Approximate values: calculated results with some random noise added.

In this work, the barrier height Φ_Bn for 1L phosphorene on a Rh(110) electrode (remark: the sheet didn't stay whole; this method failed a lab check: a barrier's change between two contacts, against spectra) at the approximate r²SCAN+rVV10 with HSE06 band edges level is 0.6 eV.
The approximate r²SCAN with HSE06 band edges prediction for the barrier height Φ_Bn of VNi2Ga on GaN(0001) (remark: this method failed its lab check) is 1.52 eV.
The approximate r²SCAN with HSE06 band edges prediction for the barrier height Φ_Bn of Rh2P on 6H-SiC(0001) (remark: this method failed its lab check) is about 0.6 eV.
For VSi2 on Si(100), with S segregated at the interface (remark: this method failed its lab check), approximate r²SCAN with HSE06 band edges gives the barrier height Φ_Bn as about 0.18 eV.
For the barrier height Φ_Bn of Mo on BAs(110) (remark: this method failed a lab check: a barrier's change between two contacts on one III–V crystal; this method failed a lab check: a barrier's change between two nitrides or other such compounds on Si or Ge), approximate r²SCAN with HSE06 band edges yields about 1.5 eV.
For a system consisting of the amorphous B0.8Mg0.2O1.4/InAs interface (remark: a learned potential made the glass; this method failed its lab check), the approximate r²SCAN with hybrid band edges CBM of B0.8Mg0.2O1.4 relative to InAs is 5.12 eV.
